Inset: Al$_2$Fe$_3$Ge$_3$O$_{12}$; ML-estimated mean atomic volume = 10.10 Å³.
The ML-estimated volume per atom of MoBr$_6$ is 31 Å³ (room temperature).